Neural-network predictions for materials that may not exist

Calculations on neutral Vac_S in Mg1 S8 Zr4 (F-43m) (S-rich) with ML-r2SCAN yield a formation energy E_f of 4.00 eV.